Estimated by a model fitted to DFT

With ML-estimated r2SCAN+rVV10, we obtain for platinum(111) (Fm-3m) on ScPt₃(110) (Pm-3m) an ideal work of separation of 3.98 J/m2.
With ML-estimated r2SCAN+rVV10, we obtain for Rb₂PtC₂(10-10) (P-3m1) on Bi₂GeTe₄(0001) (R-3m) an ideal work of separation of 0.35 J/m2.
Calculations on LiGa(110) (Fd-3m) on molybdenum phosphide (10-11) (P-6m2) with ML-estimated r2SCAN+rVV10 yield an ideal work of separation of 2.38 J/m2.
Calculations on Ti₃InN(100) (Pm-3m) on erbium(0001) (P6₃/mmc) with ML-estimated r2SCAN+rVV10 yield an ideal work of separation of 2.94 J/m2.
Calculations on Pm-3m ZrRu(110) on Fm-3m K2Se(111) with ML-estimated r2SCAN+rVV10 (remark: this method failed a lab check: work of separation) yield an ideal work of separation of 0.86 J/m2.
With ML-estimated r2SCAN+rVV10, we obtain for Fm-3m CaS(100) on F-43m BeTe(100) an ideal work of separation of 0.94 J/m2.
With ML-estimated r2SCAN+rVV10, we obtain for a nickel(111)/B-ended zirconium diboride (0001) stack (remark: this method has passed no lab check, and failed one on pairs that react) an ideal work of separation of 5.42 J/m2.
With ML-estimated r2SCAN+rVV10, we obtain for BaAg₂(011) (Imma) on niobium diantimonide (10-1) (C2/m) an ideal work of separation of 1.25 J/m2.
Calculations on triiron silicide (111) (Fm-3m) on bismuth selenide (0001) (R-3m) with ML-estimated r2SCAN+rVV10 (remark: this method failed a lab check: work of separation) yield an ideal work of separation of 1.99 J/m2.
With ML-estimated r2SCAN+rVV10, we obtain for Lu₂WO₆(100) (P2/c) on copper(I) chloride (100) (F-43m) an ideal work of separation of 1.03 J/m2.
With ML-estimated r2SCAN+rVV10, we obtain for Cu₃Au(100) (Pm-3m) on CaMg₂Bi₂(10-11) (P-3m1) (remark: this method failed a lab check: work of separation) an ideal work of separation of 1.45 J/m2.
Calculations on SrTl(111) (Pm-3m) on Zr₃Al₃C₅(0001) (P6₃/mmc) with ML-estimated r2SCAN+rVV10 yield an ideal work of separation of 1.69 J/m2.
Calculations on a cobalt aluminide (110)/lithium tantalate (10−10) stack with ML-estimated r2SCAN+rVV10 (remark: this method failed a lab check: a work of adhesion's change between two substrates) yield an ideal work of separation of 1.35 J/m2.
With ML-estimated r2SCAN+rVV10, we obtain for calcium hydride chloride (001) (P4/nmm) on hafnium triselenide (101) (P2₁/m) an ideal work of separation of 0.26 J/m2.
Calculations on potassium hexafluorosilicate (110) (Fm-3m) on lanthanum zirconate (110) (Fd-3m) with ML-estimated r2SCAN+rVV10 yield an ideal work of separation of 0.45 J/m2.
Calculations on a Cu₃Au(111)/tungsten disilicide (110) stack with ML-estimated r2SCAN+rVV10 (remark: this method has passed no lab check, and failed one on pairs that react) yield an ideal work of separation of 3.16 J/m2.
With ML-estimated r2SCAN+rVV10, we obtain for iridium(110) (Fm-3m) on nickel monoaluminide (110) (Pm-3m) an ideal work of separation of 4.53 J/m2.
With ML-estimated r2SCAN+rVV10, we obtain for NbRh₃(110) (Pm-3m) on copper(111) (Fm-3m) an ideal work of separation of 3.59 J/m2.
Calculations on AgScSe₂(10-10) (P-3m1) on calcium fluoride (111) (Fm-3m) with ML-estimated r2SCAN+rVV10 yield an ideal work of separation of 0.7 J/m2.
With ML-estimated r2SCAN+rVV10, we obtain for ruthenium aluminide (110) (Pm-3m) on ruthenium(10-10) (P6₃/mmc) an ideal work of separation of 4.84 J/m2.
Calculations on ruthenium(0001) (P6₃/mmc) on Co₂FeAl(110) (Fm-3m) with ML-estimated r2SCAN+rVV10 yield an ideal work of separation of 4.82 J/m2.
Calculations on nickel monosilicide (001) (Pnma) on RbAgO(110) (I4/mmm) with ML-estimated r2SCAN+rVV10 (remark: this method failed a lab check: work of separation) yield an ideal work of separation of 1.08 J/m2.
With ML-estimated r2SCAN+rVV10, we obtain for P4/nmm LaOF(001) on F-43m ZnS(110) an ideal work of separation of 0.9 J/m2.
With ML-estimated r2SCAN+rVV10, we obtain for Ta₄AlC₃(0001) (P6₃/mmc) on aluminum nitride (0001)B (P6₃mc) (remark: this method failed a lab check: work of separation) an ideal work of separation of 4.16 J/m2.